Properties predicted by machine learning for real and hypothetical materials (not first-principles results).

When Hg3Te2F2 (I4_122, No. 98) is calculated with ML-r²SCAN and r²SCAN+rVV10, the low-frequency dielectric constant is 24.7.
We ran ML-r²SCAN, averaged at 300 K, over all directions on H15C10N9 (I4_1/acd, No. 142) and found that its direction-averaged hole mass is 11.7 m_e.
When the a-Al2O3/crystalline TiVC2 interface is calculated with ML-r2SCAN (remark: a learned potential made the glass), the work of adhesion W_ad for rigid separation is 0.98 J/m^2.
When monolayer antimonene on Ga(010) is calculated with ML-r²SCAN+rVV10, the work of adhesion W_adh for rigid separation is 0.97 J/m^2.
When the (001) surface plane of CuSbS2 (Pnma, No. 62) is calculated with ML-r²SCAN+D4, the valence band maximum below the vacuum level is 5.02 eV.
We ran ML-r2SCAN on Mg3Ti4Si4NiO20 (P-1, No. 2) and found that its effective mass of a hole (m*_h) is 8.6 m_e.
We ran ML-r2SCAN on W5Os (Cmmm, No. 65) and found that its predicted VBM–CBM gap is 0.00 eV.
We ran ML-r²SCAN+rVV10 on RbLi2PSe4 (P2_1, No. 4) and found that its predicted VBM–CBM gap is 1.90 eV.
When a Cl interstitial in Ni3WO6 (R3, No. 146) is calculated with an ML model of the study of a defect (r²SCAN, against HSE06's band edges) (remark: further charges may be stable), the defect formation energy at mid-gap under the most favorable growth conditions is 5.81 eV.
We ran ML-r²SCAN+rVV10 on SiH13C9S3Cl (P2_1, No. 4) and found that its effective mass of a hole (m*_h) is 8.1 m_e.
We ran ML-r2SCAN on ZrSb2 (P4/nmm, No. 129) and found that its G is 42.0 GPa.
We ran ML-r²SCAN+rVV10 on the CuBr(OH) homobilayer (remark: this method failed a lab check) and found that its work of separation W_sep is 0.389 J/m^2.
When Au2Al2Sn (P-3m1, No. 164) is calculated with ML-r²SCAN+rVV10, the G is 30.6 GPa.
When Ag2VF6 (P3m1, No. 156) is calculated with ML-r²SCAN+U+rVV10, the electron effective mass is 19.7 m_e.
When Tl2STe3 (P-3m1, No. 164) is calculated with ML-r²SCAN+rVV10, the formation energy per atom is -0.15 eV atom⁻¹.
When Al2IrB2 (P4/mbm) is calculated with ML-r2SCAN, the predicted VBM–CBM gap is 0.00 eV.
When the ruthenium dioxide (100) (rutile structure)/indium(101) interface is calculated with ML-r²SCAN+rVV10 (remark: this method failed a lab check), the W_sep is 1.79 J/m^2.
We ran ML-PBEsol on the (110) surface plane of SbPo2O6 (P4_2/mnm, No. 136) and found that its workfunction is 4.65 eV.
We ran ML-r²SCANh on Pr2GeO4(CN2) (P-1) and found that its electronic contribution to the dielectric constant is 3.70.
We ran ML-DD-RSH-CAM on a H interstitial in ScPdSb (F-43m, No. 216) (remark: further charges may be stable) and found that its ε(0/-) − E_v is 0.07 eV.
When Ca2Y3Si3O13 (P6_3/m, No. 176) is calculated with ML-r2SCAN, the electron effective mass is 6.6 m_e.
When Pr on Ba's site in Ba3P2Se8 (P21/c) is calculated with ML-HSE06 (remark: further charges may be stable; 4f levels left out), the ε(0/-) − E_v is 1.74 eV.
When a β-Mo2N(001) contact on rhombohedral manganese titanate (01-12) is calculated with ML-r²SCAN+rVV10 with HSE06 band edges (remark: this method failed a lab check), the Φ_Bn is 1.08 eV.
When the monolayer bismuth selenide/cadmium(10-10) interface is calculated with ML-r²SCAN+rVV10 with HSE06 band edges (remark: this method failed a lab check), the Φ_Bn is -0.84 eV.
When Y4Te3Se4 (C2/m) is calculated with ML-r²SCAN+rVV10, the mean κ_lat at room temperature with no phonon–isotope scattering (r2SCAN phonon BTE) is 2.80 W m-1 K-1.
When TiAlV2ZnMo5 (P4mm, No. 99) is calculated with ML-r2SCAN, the K_0 is 195 GPa.
When amorphous Al0.44Ca0.37Si0.19O1.08N0.22 is calculated with ML-r²SCAN with HSE06's shift (remark: a learned potential made the glass; this method failed a lab check), the predicted Tauc gap is 4.95 eV.
When indium monoselenide (0001) (P6_3/mmc)/trigonal lanthanum oxide (0001), fit 3 is calculated with ML-r²SCAN+rVV10 with HSE06 band edges, the valence-band offset (InSe minus La2O3) is 0.55 eV.
When Mg4PdGa (I422) is calculated with ML-r2SCAN, the unscreened plasma frequency is 5.86 eV.
When BaAu2InGe (P4/nmm, No. 129) is calculated with ML-r2SCAN, the G is 25.9 GPa.
We ran ML-r²SCAN+U and HSE06 on Cu4OF6 (P4_2/nmc, No. 137) and found that its low-frequency dielectric constant is 6.51.
We ran ML-HSEsol on RbAgNb4P2Te20 (P1, No. 1) and found that its low-frequency dielectric constant is 16.2.